formula & symmetry & case & method & result \\
\hline
LiV$_{2}$N(0001) surface & P6$_{3}$/mmc, hexagonal & - & ML-RPBE & H adsorption energy (RPBE) -0.72 eV \\
ZnZrLa$_{2}$(01$\bar{1}$5) surface & R3m, rhombohedral & - & an ML model of the study of adsorption in HSE06 (starting from r2SCAN+rVV10's structures) & E$_{ads}$ of CO (HSE06) -2.68 eV \\
In$_{3}$Ta$_{2}$Sc$_{3}$O$_{14}$(100) surface & P$\bar{1}$, triclinic & - & an ML model of the study of adsorption in HSE06+D4 (starting from r2SCAN's structures) & E$_{ads}$(H) from HSE06+D4 -0.17 eV \\
AgNi$_{4}$In$_{2}$Al$_{2}$La(10$\bar{1}$) surface & Cm, monoclinic & - & ML-r2SCAN & HCOO adsorption energy (r2SCAN) -3.01 eV \\
ordered Zn$_{0.25}$Hg$_{0.75}$S(310) surface & P$\bar{4}$3m, cubic & - & an ML model of the study of adsorption in HSE06 (starting from r2SCAN+rVV10's structures) & E$_{ads}$ of CO (HSE06) -0.14 eV \\
CePt2Ge2(112) slab & P4/nmm, No. 129 & - & ML-r2SCAN & CO adsorption energy (r2SCAN) -1.17 eV \\
BaAuAl2Ge & I4mm & (110) surface & ML-RPBE & H adsorption energy (RPBE) -0.27 eV \\
CuSnNi$_{2}$Co$_{2}$Mn$_{2}$(112) surface & P$\bar{4}$m2, tetragonal & - & ML-r2SCAN & ΔE_O* (r2SCAN) -0.66 eV \\
RuAu$_{3}$(210) surface & P4$_{1}$2$_{1}$2, tetragonal & - & ML-RPBE & OH adsorption energy using the revised PBE functional of Hammer, Hansen and Nørskov 0.44 eV \\
CuAu(20$\bar{2}$1) surface & P6$_{3}$/mmc, hexagonal & - & ML-RPBE & N adsorption energy (RPBE) 1.96 eV \\
Fe$_{2}$Mn$_{5}$N(001) surface & I4/mmm, tetragonal & - & ML-r2SCAN & ΔE_N* (r2SCAN) -1.51 eV \\
Cu$_{3}$Co$_{3}$Ti$_{2}$(10$\bar{1}$0) surface & R32, rhombohedral & - & ML-RPBE & O adsorption energy (RPBE) -1.74 eV \\
NiRh2Pt & I4/mmm & (112) surface & ML-r2SCAN & ΔE_F* (r2SCAN) -0.07 eV \\
BeZrY$_{2}$B$_{5}$(0001) surface & P$\bar{6}$m2, hexagonal & - & an ML model of the study of adsorption in HSE06 (starting from r2SCAN's structures) & E$_{ad}$ of H using HSE06 -1.25 eV \\
SnPt$_{3}$Pd$_{3}$Si$_{2}$(0001) surface & P$\bar{6}$, hexagonal & - & an ML model of the study of adsorption in HSE06 (starting from r2SCAN's structures) & E$_{ad}$ of H using HSE06 -0.49 eV \\
MgZr6Sn & P-6m2 & (0001) surface & ML-r2SCAN & ΔE_F* (r2SCAN) -2.97 eV \\
Mg$_{21}$B$_{16}$Pt$_{8}$Se$_{3}$(101) surface & P$\bar{1}$, triclinic & - & ML-r2SCAN & ΔE_O* (r2SCAN) -1.92 eV \\
ZnHfP2 & I-42d & (101) surface & an ML model of the study of adsorption in HSE06+D4 (starting from r2SCAN's structures) & E$_{ads}$(H) from HSE06+D4 -0.34 eV \\
AuBa$_{6}$P$_{2}$(31$\bar{2}$) surface & C2/c, monoclinic & - & ML-RPBE & C adsorption energy (RPBE) 3.12 eV \\
Sr2PtSb2 & C2/m & (110) surface & ML-r2SCAN & ΔE_O* (r2SCAN) -0.55 eV \\
Ta$_{10}$Zr$_{5}$Ge$_{2}$C$_{3}$(101) surface & P$\bar{1}$, triclinic & - & ML-BEEF-vdW, on RPBE's structures & energy of adsorption E$_{ad}$ of hydrogen at the BEEF-vdW level -1.11 eV \\
VAu$_{2}$Sb(20$\bar{3}$) surface & P2$_{1}$/m, monoclinic & - & ML-RPBE & N adsorption energy (RPBE) 0.15 eV \\
Mn3Bi13 & Amm2 & (111) surface & ML-r2SCAN & OOH adsorption energy (r2SCAN) 3.36 eV \\
Al$_{3}$Sc$_{2}$(110) surface & Immm, orthorhombic & - & ML-RPBE & C adsorption energy (RPBE) 1.58 eV \\